Estimates for ideal, clean interfaces

1. Au(110) deposited on Ni3P(100): estimated r2SCAN+rVV10 work per unit area to separate the interface into two free surfaces 2.6 J/m2